Surrogate-model predictions

| formula | symmetry | system | functional | result |
|---|---|---|---|---|
| Cu2O | Pn-3m | F on O's site next to Sc on Cu's site | ML-estimated HSE06 | binding energy (positive if they attract) (Fermi level at the valence band's top) -0.38 eV |
| m-hafnium oxide | - | Be(i)-Te(O) | ML-HSE06 | binding energy (positive if they attract) (Te_O(0) + Be_i(-2) → Te_O–Be_i(-2)) 0.95 eV |
| 2H-molybdenum disulfide | - | La(Mo)-Al(Mo) | ML-estimated HSE06 | binding energy (positive if they attract) (Al_Mo(-1) + La_Mo(-1) → Al_Mo–La_Mo(-2)) 0.6 eV |
| monoclinic ZrO2 | P21/c | Sr on Zr's site next to interstitial Li | ML-predicted HSE06 | binding energy (positive if they attract) (Sr_Zr(0) + Li_i(+1) → Sr_Zr–Li_i(+1)) 0.34 eV |